props['In3Cr3I4O18']['ML-estimated direct gap'] = '3.26 eV'
The ML-estimated direct gap of MnFe6O8 (Fm-3m) is usually quoted as 1.24 electron volts.